These calculated values have been blurred a little, so none is exact

1. zinc-blende ZnTe, Cr diffusing interstitially, q=+1, unpaired electrons: 5: approximate r2SCAN 3D migration barrier 0.28 eV
2. alpha-Al2O3 [R-3c], Y on Al's site next to interstitial H: approximate HSE06 binding energy (energy cost of separating the pair) for neutral pair from neutral constituents 0.29 eV
3. HfZrO4 [Pc], oxygen divacancy, ordered alloy structure: approximate HSE06 ε(2+/4+) − Ev 3.54 eV
4. zinc-blende GaP [F-43m], S on P's site next to interstitial H: approximate HSE06 binding energy (energy cost of separating the pair) for neutral pair from neutral constituents 2.19 eV
5. zinc-blende CdTe [F-43m], F substituting for Te adjacent to a Cd vacancy: approximate HSE06 binding energy (energy cost of separating the pair) for (F_Te-V_Cd) (q = +1) from F_Te (q = +1) + V_Cd (q = 0) 0.6 eV
6. wurtzite ZnO [P63mc], Cl on O's site next to Mg on Zn's site: approximate HSE06 binding energy (energy cost of separating the pair) for Fermi level at the valence band maximum 0.27 eV
7. SiGe [F-43m], B migration by the interstitial mechanism, ordered zinc-blende, charge +1: approximate HSE06 3D migration barrier 0.68 eV
8. Ru [P63/mmc], B migration by the interstitial mechanism, hcp: approximate r2SCAN migration energy along [0 0 1] 1.75 eV
9. wurtzite BeO [P63mc], O vacancy: approximate HSE06 (remark: some electrons of v_O(-4) may be the host's own; v_O(-4) has rearranged away from the named sites; v_O(-4) may not be converged; the host may rearrange around v_O(-4)) ε(4-/2-) − Ev 8.59 eV
10. diamond-cubic C, Br diffusing interstitially, q=-1: approximate r2SCAN (remark: r2SCAN's barrier changed by +0.36 eV from the smaller supercell to the larger, so it may not be converged in the cell's size) 3D migration barrier 5.9 eV
11. 4H-SiC, P substituting for C adjacent to vanadium substituting for Si: approximate HSE06 binding energy (energy cost of separating the pair) for Fermi level in the middle of the gap 0.65 eV
12. InGaZnO4 [P2/m], Al on Ga's site next to a vacancy of Ga, an ordered alloy: approximate HSE06 (remark: the host may rearrange around Al_Ga–v_Ga(0); Al_Ga–v_Ga can rearrange into a lower defect; the host may rearrange around v_Ga(0); v_Ga can rearrange into a lower defect) binding energy (energy cost of separating the pair) for neutral pair from neutral constituents 0.24 eV